Surrogate-model predictions

HfSiO4 (I41/amd), Na on Hf's site next to Sc on Hf's site / ML-estimated HSE / binding energy (positive if they attract) (Na_Hf(-3) + Sc_Hf(-1) → Na_Hf–Sc_Hf(-4)) -0.96 eV
hexagonal boron nitride, (Cl_N–B_N) defect complex / ML-HSE / binding energy (positive if they attract) (Fermi level at the conduction band's bottom) 0.99 eV
silicon, (Li_i–As_Si) defect complex / ML-estimated HSE / binding energy (positive if they attract) (As_Si(+1) + Li_i(+1) → As_Si–Li_i(+2)) -0.47 eV
aluminum nitride, (W_Al–Ge_Al) defect complex / ML-estimated HSE / binding energy (positive if they attract) (Ge_Al(+1) + W_Al(+3) → Ge_Al–W_Al(+4)) -1.68 eV
3C-silicon carbide (F-43m), (Co_Si–Cl_C) defect complex / ML-predicted HSE / binding energy (positive if they attract) (Cl_C(+1) + Co_Si(-1) → Cl_C–Co_Si(0)) 1.54 eV
gallium arsenide, (Cr_i–Cd_Ga) defect complex / ML-predicted HSE / binding energy (positive if they attract) (Cd_Ga(-1) + Cr_i(+2) → Cd_Ga–Cr_i(+1)) 0.83 eV
polar orthorhombic hafnium oxide (Pca21), (Cu_i–N_O) defect complex / surrogate HSE / binding energy (positive if they attract) (Fermi level at mid-gap) 0.73 eV
corundum (alumina), (O_i–Li_Al) defect complex / ML-HSE / binding energy (positive if they attract) (Li_Al(-1) + O_i(0) → Li_Al–O_i(-1)) 1.61 eV
beta-Si3N4 (P63/m), Fe on Si's site next to La on Si's site / ML-estimated HSE / binding energy (positive if they attract) (Fe_Si(0) + La_Si(0) → Fe_Si–La_Si(0)) 0.84 eV
gallium phosphide, (In_Ga–F_P) defect complex / ML-predicted HSE / binding energy (positive if they attract) (F_P(+2) + In_Ga(0) → F_P–In_Ga(+2)) 0.34 eV
zinc telluride, (F_i–F_i) defect complex / surrogate HSE / binding energy (positive if they attract) (between neutral defects) 0.85 eV
2H-MoS2 (P63/mmc), Al on Mo's site next to F on S's site / estimated HSE / binding energy (positive if they attract) (Al_Mo(-1) + F_S(+1) → Al_Mo–F_S(0)) 1.3 eV
carbon (Fd-3m), (Cl_i–C_i) defect complex / estimated HSE / binding energy (positive if they attract) (C_i(0) + Cl_i(0) → C_i–Cl_i(0)) 4.43 eV
baddeleyite (zirconia), (Ni_Zr–La_Zr) defect complex / ML-HSE / binding energy (positive if they attract) (La_Zr(0) + Ni_Zr(+1) → La_Zr–Ni_Zr(+1)) 1.06 eV
alpha-quartz silica, (Hf_Si–Fe_Si) defect complex / ML-HSE / binding energy (positive if they attract) (Fermi level at the valence band's top) 0.31 eV
InGaZnO4 (P2/m), S on O's site next to a vacancy of Ga, an ordered alloy / ML-HSE / binding energy (positive if they attract) (between neutral defects) 3.66 eV
zinc oxide, (Cl_i–F_O) defect complex / estimated HSE / binding energy (positive if they attract) (F_O(+1) + Cl_i(+1) → F_O–Cl_i(+2)) -0.47 eV
tungstenite (tungsten disulfide) (P63/mmc), (Mn_i–Sb_W) defect complex / ML-estimated HSE / binding energy (positive if they attract) (Sb_W(-1) + Mn_i(+1) → Sb_W–Mn_i(0)) 0.57 eV
gallium nitride, (Mn_Ga–I_N) defect complex / ML-HSE / binding energy (positive if they attract) (I_N(+2) + Mn_Ga(0) → I_N–Mn_Ga(+2)) 0.89 eV
CuAu-I ordered GaInAs2, (Ni_i–Si_In) defect complex, ordered mixed crystal / ML-HSE / binding energy (positive if they attract) (Si_In(+1) + Ni_i(0) → Si_In–Ni_i(+1)) 0.14 eV